Estimates from a network trained on simulations.

Ir(001) on a HfSiO4(101) substrate | ML-r²SCAN+rVV10 with HSE06 band edges | Schottky barrier height for electrons: 4.0 eV